Estimates, from a fitted model

Table. ML-estimated fundamental band gap [eV].
BaTiGeO5 | 3.42
LaPSiO6 | 7.66
YBAs2 | 0.87
Y0.1Lu0.9CaO3 | 4.94
Bi2SCl2O11 | 4.42
BaYS3 | 2.55
La0.79Bi1.21S3 | 1.10
BaV0.9Sb0.1S3 | 0.96
KInW2O6 (Pnma) | 1.10
BaAl0.8In1.2Se4 | 2.90
Cs2SnI5.23Br0.77 | 1.28
Al2CdCBr4 | 3.71
CsK(PTe4)2 | 1.35
Hf0.1Ti0.9Se2 (P-3m1) | 0.07
LiCl0.96F0.04 | 9.11
TlGa5Te8 | 1.14
Y4ScSbS9 | 1.71
Sr4P1.6V0.4Se6O21 (Fdd2) | 3.61
Cu2Sn0.2Si0.8S3 | 1.96
Se12SmYb7 | 1.31
RhO3 | 1.11
K6Ho21O34F | 5.51
MgMnTe2 | 2.35
Li2In2SiO6 | 4.64
K3VTe3O13 | 2.56
KGd(WO3)2 | 1.09
Sr2BaWO6 | 3.67
B0.006Ga0.994Sb | 0.68
Rb2SrP4S12 | 3.31
PSeZn | 1.72
Eu3AlP3 | 0.72
BiTa0.94Nb0.06O4 | 3.11